Surrogate-model predictions

formula; method; remark; work of separation [J/m²]
Rh(001) on SrMoO3(110) (cubic perovskite structure); ML-estimated r²SCAN+rVV10; this method has passed no lab check, and failed one on pairs that react; 2.59
tetragonal TiAlN2(110) [rock salt (100)] on top of cubic TiC(100); ML-estimated r²SCAN+rVV10; -; 4.34
NiAs-type RhTe(10-11) on top of rhombohedral Ba2PCl(01-12); ML-estimated r²SCAN+rVV10; this method failed a lab check: work of separation; 0.81
hexagonal Co(0001) on top of tetragonal TaTe4(100); ML-estimated r²SCAN+rVV10; -; 1.27